Task: estimate the ML-HSE06 result for As1 Cu2 Fe1 O6 (P1, no. 1).
Answer: electronic permittivity 5.1

Task: estimate the ML-r²SCAN result for Ac1 Cs3 La2 S6 (C2/m, no. 12).
Answer: electronic permittivity by r2SCAN 4.4

Q: What does ML-HSE06 give for Cl5 Mn1 Tl3 (I4/mcm, no. 140)?
A: The electronic permittivity is 3.9.

Q: What does ML-HSE06 give for double perovskite Ca2NiWO6?
A: The electronic permittivity is 4.3.

Q: What does ML-r²SCAN give for Al2 In1 P3 (Cc, no. 9)?
A: The electronic permittivity is 8.

Task: estimate the ML-HSE06, on the structure from r²SCAN result for Mn1 O6 Sr5 (Pca21, no. 29).
Answer: electronic permittivity 3.5

Task: estimate the ML-r²SCAN result for lanthanum yttriate (P21/m, no. 11).
Answer: electronic permittivity 3.7

Q: What does ML-r²SCAN and r²SCAN+rVV10 give for Ba4Sb2O (I4/mmm)?
A: The electronic permittivity is 8.0.

Q: What does ML-r²SCAN give for Na2 P1 Sb1 Se4 (P1, no. 1)?
A: The electronic permittivity by r2SCAN is 6.7.

Q: What does ML-PBEsol give for In1 Lu3 O6 (R-3, no. 148)?
A: The electronic permittivity is 4.2.

Task: estimate the ML-HSE06 result for As8 Ba1 O32 Sr7 Zn4 (R-3m, no. 166).
Answer: electronic permittivity 3.2

Q: What does ML-r²SCAN give for In1 P1 S2 Se2 (C2, no. 5)?
A: The electronic permittivity by r2SCAN is 5.9.

Task: estimate the ML-HSE06 result for In2 Ni1 O6 Pt1 (P21/c, no. 14).
Answer: electronic permittivity 5.5

Task: estimate the ML-r²SCAN result for Ba1 O6 W1 Zr1 (P312, no. 149).
Answer: electronic permittivity 3.8

Task: estimate the ML-r²SCAN result for As4 S10 Sc1 Sr3 Te1 (C2, no. 5).
Answer: electronic permittivity 6.9

Q: What does ML-r²SCAN give for Au3 Ba1 Ga3 S9 Sn2 (P21/m, no. 11)?
A: The electronic permittivity is 7.0.

Q: What does ML-HSE06 give for MnC4H4O4·4H2O (P-1, no. 2)?
A: The electronic permittivity is 2.4.

Task: estimate the ML-HSE06, on the structure from r²SCAN+U result for Cr3 O24 Sb4 Ta2 Zn6 (Cm, no. 8).
Answer: electronic permittivity 4.2

Task: estimate the ML-r²SCAN result for La2 Rb2 Se6 Sn1 Te2 Y3 (P-1, no. 2).
Answer: electronic permittivity by r2SCAN 6.3

Q: What does ML-HSEsol give for Ac(OH)S (P3m1)?
A: The electronic permittivity is 4.2.

Q: What does ML-HSE06 give for Bi3 Ca1 Cs3 O18 Ra2 Te3 (R-3m, no. 166)?
A: The electronic permittivity is 4.3.

Q: What does ML-HSE06 give for Ca2Ge2O5(OH)2·H2O (Fdd2, no. 43)?
A: The electronic permittivity is 2.8.

Task: estimate the ML-HSE06 result for F7 In3 Np1 (Cm, no. 8).
Answer: electronic permittivity 3.6

Q: What does ML-HSE06, on the structure from r²SCAN give for zinc(II) sulfate (P2/c, no. 13)?
A: The electronic permittivity in HSE06 is 2.6.

Q: What does ML-HSE06 give for SrNiTaN3 (Cc)?
A: The electronic permittivity is 5.9.

Q: What does ML-r²SCAN and r²SCAN+rVV10 give for C2 F1 Na1 O6 Pb2 (P63/mmc, no. 194)?
A: The electronic permittivity is 3.6.

Q: What does ML-r²SCAN give for Cu1 In1 Se4 Sn1 (I-4, no. 82)?
A: The electronic permittivity by r2SCAN is 9.

Q: What does ML-HSE06 give for Cd1 In1 Li1 S3 (Cm, no. 8)?
A: The electronic permittivity is 4.7.

Q: What does ML-HSE06 give for Cr1 S5 Sc2 Sr1 (P-1, no. 2)?
A: The electronic permittivity is 6.3.

Task: estimate the ML-r²SCAN and r²SCAN+rVV10 result for Sr3US6 (R-3c).
Answer: electronic permittivity 5.5

Q: What does ML-r²SCAN give for cesium metatitanate (C2/c, no. 15)?
A: The electronic permittivity is 3.3.